Machine-learning estimates, not calculations

## Fm-3m Ca(110) on I-4 Ni3P(110)
ML-estimated r2SCAN+rVV10 results
work of separation: 2.31 J/m²

## Pm-3m NiAl(110) on P63/mmc Cr2AlC(10-10)
ML-estimated r2SCAN+rVV10 results
work of separation: 2.36 J/m²